Estimates, from a fitted model

compound | ML-estimated characteristic Debye temperature [K]
BaBi2Zn2 = 182
BaCoSi = 208
Pt0.78Fe0.22 = 267
H4O4PbSn4 = 205
Nd4NiB14 [P4/mnc] = 646
Cr0.39W0.61 = 420
Ca0.79Sr0.21Pd3P = 239
Mo3NbSe8 = 245
NbO3PZr = 502
Ca3Cr2Cu6Gd2Sb12 = 221
Pd7Sn3 = 250
La5AlGe3 [P63/mcm] = 234
Ba2Y0.8Al0.2Cu3O6.85 = 398
Tb1.88Ce0.12O3 = 389
Mn2PbRh = 205
LaLiP2 = 368